Estimates, from a fitted model

As discussed, the ML-estimated band-gap energy of Os0.9Ge0.1InS is 0.69 electron volts.

The ML-estimated bandgap of SiS1.4Te0.6 is 2.76 electron-volts.

Worth remembering: Rb3Ta2Ag3Se8 has an ML-estimated band gap of 2.2 eV.

Importantly, the ML-estimated band gap of LaCoSO is 1.2 eV.

Al0.2Ga0.93As0.07P0.8 (ML-estimated band gap: 2.25 eV)

ML-estimated band gap [Bi2S2.7O0.3] = 2.51 eV

We study Sr2Zn0.95Mg0.05O2Cu2Se2 (I4/mmm), whose ML-estimated band gap is 2.14 eV.

One useful number: ScAgSe2S6 has an ML-estimated band gap of 1.7 eV.

The room-temperature ML-estimated band gap in Bi2Te0.34Se2.66 is 0.03 electronvolts.

The ML-estimated fundamental gap of NaSbPbS2.4Se0.6 (room temperature) is 1.68 electron-volts.

Students should remember that Eu2CaGe2S6O has an ML-estimated band gap of 1.58 electronvolts.

A: Tl0.58Cs0.42AsSe2 has an ML-estimated band-gap energy of 1.46 eV.

The ML-estimated fundamental gap of Ga0.97Al0.03Ag9Se6 takes the value 0.18 eV.

The ML-estimated energy gap characteristic of Cr4TeBrCl9 is 1.4 eV.

La0.9Ce0.1H2.9 datasheet
ML-estimated bandgap (typ.): 1.8 electron volts

Answer: the room-temperature ML-estimated bandgap of Ni0.25Mg0.75Br2 is 3.39 electronvolts.